The following values are all machine-learning estimates of the named functional's results, rather than calculations or measurements. Some random noise has been added.

If ML-predicted HSE06 is used for Se at a site normally held by N next to Ag at a site normally held by Ga in GaN (P63mc), the resulting neutral-state binding energy is about 3.8 eV.
Entry for monolayer MoTe2 with a single Cl adatom sitting right next to substitutional Sc on the Te site: ML-predicted HSE06 defect binding energy (pair and separate parts all uncharged, positive means bound) = 3.00 eV.
[ML-predicted r2SCAN] The bulk-to-interface segregation energy for N at a site normally held by Si at the interface between La2Ni3 and Si(001) (remark: an idealized interface) is -2.53 eV.
The predicted relaxed adhesion energy (work per area to split the interface, minimized over which surface keeps the impurity) for TaN(11-20) (ε-TaN structure) coated with Al(111), with an amount of O equivalent to 1 ML at the boundary (remark: not checked against measurements), using ML-predicted r2SCAN, is 1.2 J/m2.
The ML-predicted HSE06 functional places the defect-pair binding energy (all species neutral, positive for attraction) for the F-on-O substitution paired with Pd occupying one Zn site at nearest-neighbour distance in ZnO (P63mc) at about 1.76 eV.
For the segregation energy per dopant atom for an extra Zn atom between lattice sites placed at the VNi2 (relaxed from COD 1523674)-on-Ge(001) interface (remark: an idealized interface), the ML-predicted r2SCAN value is -1.70 eV.
ML-predicted r2SCAN | the Ni(001)-on-SrO-ended cubic perovskite-type SrTiO3(001) interface carrying B at 9.2 atoms per nm² (remark: not checked against measurements) | work of separation (relaxed, with the impurity staying on whichever surface gives the lower energy) | 2.12 J/m2
Here the interstitial binding energy (relative to the existing neutral cluster and a distant neutral interstitial, positive if bound) for the C4V complex in germanium with an extra Pd atom between lattice sites attached is given by ML-predicted HSE06 as 1.96 eV.
We report the ML-predicted r2SCAN+rVV10 relaxed separation work (lower of the values for leaving the impurity on the film or on the substrate) for Au(111) in contact with Si-ended La2SiO5(010) (X1 oxyorthosilicate structure) across an interface containing 2.4 Si atoms per square nanometre (remark: this method failed a lab check: a work of adhesion's change between two substrates) as 1.0 J/m2.
For Ca on the Ti sublattice in the first coordination shell of interstitial Sc in rutile TiO2, the neutral-state binding energy expected from ML-predicted HSE06 is about 4.78 eV.
We report the ML-predicted HSE06 pair stabilization energy (energy saved by combining two neutral defects into a neutral complex) for the nearest-neighbour pair of a single Al interstitial and interstitial W in tetragonal SrTiO3 as about 1.24 eV.
The value we adopt for the ML-predicted HSE06 binding energy (neutral pair relative to its separate neutral parts, positive if bound) of a single P atom replacing O with a single Bi atom replacing O as its nearest neighbour in orthorhombic Si2N2O is 0.4 eV.
